About these data: all values are estimated by a machine-learned model of the named method and are neither calculated nor measured. Some random noise has been added.

For vanadium on Sn's site next to interstitial Na in rutile SnO2 (P42/mnm), the surrogate HSE E_bind (neutral pair from neutral constituents, isolated defects minus complex) is about 0.6 eV.
The surrogate HSE functional places the binding energy (positive if they attract) (between neutral defects) for the C_N–Ge_Si complex in beta-trisilicon tetranitride at 0.7 eV.
We report the surrogate HSE complex binding energy for neutral defects (> 0 is attractive) for substitutional W on the Ga site adjacent to Mn in an interstitial position in gallium arsenide as about 1.5 eV.
The surrogate HSE complex binding energy for neutral pair from neutral constituents (isolated defects minus complex) for S$_\text{i}$-P$_\text{O}$ in cubic yttrium sesquioxide (Ia$\bar{3}$, no. 206) is 2.6 eV.
Result for C on Si's site next to Fe on Si's site in α-quartz SiO2 (P3221), surrogate HSE level, binding energy (positive if they attract) (between neutral defects): 1.8 eV.
As for the P-Ge pair (P_Si–Ge_Si) in β-silicon nitride (P63/m), the association energy (energy released on pairing) for neutral defects with surrogate HSE comes out at about 1.23 eV.
The table lists the surrogate HSE pairing energy (neutral defects, isolated defects minus complex) for Al on Mo's site next to interstitial Nb in 2H-MoS2 (P63/mmc) as 1.8 eV.
Note that the surrogate HSE pairing energy for neutral pair from neutral constituents (energy cost of separating the pair) for Bi on S's site next to C on S's site in zinc-blende ZnS (F-43m) is 1.9 eV.
The value we adopt for the surrogate HSE binding energy of the complex for neutral defects (isolated defects minus complex) of Ca on Cd's site next to Si on Te's site in zinc-blende CdTe (F-43m) is 0.2 eV.
According to surrogate HSE, the binding energy (positive if bound) for neutral pair from neutral constituents for In on La's site next to interstitial Ni in hexagonal La2O3 (P-3m1) equals 1.99 eV.
The surrogate HSE functional places the E_bind (neutral defects, energy released on pairing) for an antimony–zirconium defect pair (Sb_O–Zrᵢ) in quartz (silica) (P3₂21) at 4.31 eV.
The surrogate HSE number for the Eb (neutral pair from neutral constituents, isolated defects minus complex) of C on O's site next to interstitial Fe in wurtzite BeO (P63mc) is 6.16 eV.
Surrogate HSE E_bind (> 0 is attractive) for neutral pair from neutral constituents for As on O's site next to interstitial Ti in α-Al2O3 (R-3c): about 5.4 eV.
